Estimated by a model fitted to DFT

According to surrogate r2SCAN+rVV10, a film of cubic CoSi2(110) on monoclinic HfS3(001) (remark: this method failed a lab check: work of separation) has a work of separation of 1.25 J/m².